CsK2CuS2 (space group Pnnm)
functional: ML-r²SCAN+rVV10 shifted to the HSE06 gap
Abbe number: 16.8

SrSc2Ge3O10 (space group No. 189)
functional: ML-r²SCAN shifted to the HSE06 gap
Abbe number: 46.4

C16H14CoN8 (space group P21/c)
functional: ML-r²SCAN+rVV10 shifted to the HSE06 gap
Abbe number: 33.8

YMgO(AsO4) (space group Cm)
functional: ML-r²SCAN shifted to the HSE06 gap
Abbe number: 50.5

KPuF5 (space group C2/c)
functional: ML-r²SCAN shifted to the HSE06 gap
Abbe number: 58.2

LiGePaO5 (space group No. 14)
functional: ML-r²SCAN shifted to the HSE06 gap
Abbe number: 41.2

LiAcPuO5 (space group No. 15)
functional: ML-r²SCAN shifted to the HSE06 gap
Abbe number: 15.9

Na4NiSO6 (space group C2)
functional: ML-r²SCAN+U shifted to the HSE06 gap
Abbe number: 45.9

KH3SbO3F (space group P21/c)
functional: ML-r²SCAN shifted to the HSE06 gap
Abbe number: 33.8

Cu2(SO3)Cl2 (space group No. 11)
functional: ML-r²SCAN+U+rVV10 shifted to the HSE06 gap
Abbe number: 13.9

C34H22F4 (space group No. 2)
functional: ML-r²SCAN+rVV10 shifted to the HSE06 gap
Abbe number: 9.0

BiGa(BO3)2 (space group C2)
functional: ML-r²SCAN shifted to the HSE06 gap+SOC
Abbe number: 34.4

Li2BaPa2O7 (space group No. 139)
functional: ML-r²SCAN shifted to the HSE06 gap+SOC
Abbe number: 39.7

GeOTe (space group No. 198)
functional: ML-r²SCAN shifted to the HSE06 gap
Abbe number: 6.4

LuAlO2F2 (space group C2/c)
functional: ML-r²SCAN shifted to the HSE06 gap
Abbe number: 77

Bi8H8Cu2N6O11Zn (space group P-1)
functional: ML-r²SCAN+rVV10 shifted to the HSE06 gap
Abbe number: 12.5

MgGd2F8 (space group I-4)
functional: ML-r²SCAN shifted to the HSE06 gap
Abbe number: 116

Hg3OBr4 (space group No. 198)
functional: ML-r²SCAN shifted to the HSE06 gap
Abbe number: 10.7

C6H8N12Zn (space group No. 2)
functional: ML-r²SCAN+rVV10 shifted to the HSE06 gap
Abbe number: 28.1

Tl2Ca3F8 (space group No. 12)
functional: ML-r²SCAN+rVV10 shifted to the HSE06 gap
Abbe number: 35.0

AgGdW2O8 (space group No. 164)
functional: ML-r²SCAN shifted to the HSE06 gap
Abbe number: 35.7

K2U(PS4)2 (space group No. 147)
functional: ML-r²SCAN+U shifted to the HSE06 gap
Abbe number: 17.8

CaZr(BO3)2 (space group No. 148)
functional: ML-r²SCAN shifted to the HSE06 gap
Abbe number: 51.8

Ba2Co(BO3)2 (space group No. 12)
functional: ML-r²SCAN+U shifted to the HSE06 gap
Abbe number: 53.9